All results below come from a machine-learned surrogate that estimates what the named method would give; none is a calculation or measurement. Some random noise has been added.

The E_bind (neutral pair from neutral constituents, > 0 is attractive) that ML-estimated HSE06 assigns to Sn on Zr's site next to interstitial N in monoclinic ZrO2 (P21/c) is 0.2 eV.
For an Au–Ge defect pair (Au(Mg)–Ge(Mg)) in B1 magnesium oxide, the ML-estimated HSE06 complex binding energy (neutral defects, energy cost of separating the pair) is about 4.9 eV.
According to ML-estimated HSE06, the association energy (neutral defects, isolated defects minus complex) for the Au$_{\mathrm{i}}$-Au$_{\mathrm{Ge}}$ complex in Ge equals 1.30 eV.
The ML-estimated HSE06 number for the binding energy of the added interstitial of an interstitial Na atom attached to the Zn3V complex in diamond-cubic Ge (Fd-3m) (remark: all defects neutral) is about 2.4 eV.
ML-estimated HSE06 puts the Eb (positive = bound) for neutral pair from neutral constituents for the Ag-Mg pair (Agᵢ–Mg(Hf)) in ordered Hf₀.₅Zr₀.₅O₂ (Pc, monoclinic, atomically ordered alloy) at about 5.5 eV.
For a system consisting of an interface between K and SiGe (110) containing Ga on the Si sublattice (remark: an idealized interface), the ML-estimated r2SCAN segregation energy (dopant energy at the best interface site minus that inside the semiconductor) is -0.6 eV.
The ML-estimated HSE06 result for the association energy (neutral pair from neutral constituents, energy cost of separating the pair) of a C-for-Si substitution paired with a Ni-for-Si substitution in zinc-blende SiGe (alloy with ordered site occupancy) is 0.3 eV.
Within ML-estimated r2SCAN, the relaxed interfacial work of separation for the NiAl (110)/β-YF3-structured YF3 (010) boundary decorated with F at an areal density of 8.4 nm^-2 (remark: not checked against measurements) comes to 0.5 J m⁻².
The ML-estimated r2SCAN prediction for the relaxed work of separation (impurity left on the energetically preferred surface) of the Hf (0001)-on-ZrO2 (210) (polar orthorhombic hafnia type) interface carrying F at an areal density of 6.9 nm^-2 (remark: not checked against measurements) is about 0.8 J m⁻².
